Estimated by a model fitted to DFT

α-quartz SiO2, K interstitial in the first coordination shell of one P atom in place of a host Si atom
functional: estimated HSE06
binding energy for P_Si(-1) + K_i(+1) → P_Si–K_i(0): 2.17 eV

β-Ga2O3, P_Ga substitutional defect and a single N atom replacing O on neighbouring sites
functional: ML-predicted HSE06
remark: shallow levels aren't counted
+6/+3 ionization level above the VBM: 0.66 eV

cubic Y2O3 (space group Ia-3), P on Y's site next to interstitial Fe
functional: ML-HSE06
energy gain upon P_Y(+2) + Fe_i(+3) → P_Y–Fe_i(+5): -0.64 eV

wurtzite GaN, F_i defect paired with one C atom in place of a host Ga atom at nearest-neighbour distance
functional: estimated HSE06
remark: shallow levels aren't counted
ε(+2/+1) above the valence band maximum: 0.46 eV

diamond cubic Si (space group Fd-3m), one N atom in an interstitial position adjacent to substitutional B on the Si site
functional: ML-estimated HSE06
binding energy with pair and constituents neutral: 1.73 eV

cuprite dicopper oxide, fluorine-for-oxygen substitution next to a vanadium interstitial defect
functional: ML-predicted HSE06 hybrid DFT
remark: shallow levels aren't counted
ε(+/0) − Ev: 1.58 eV

Si2N2O (space group Cmc21), Te at a site normally held by O as a nearest neighbour of Ti substituting for Si
functional: surrogate HSE06
remark: shallow levels aren't counted
0/-1 level, VBM-referenced: 4.38 eV

α-SnO (space group P4/nmm), complex of Nb substituting for Sn and Ga at a site normally held by Sn at nearest-neighbour separation
functional: ML-HSE06
neutral-state association energy: 0.68 eV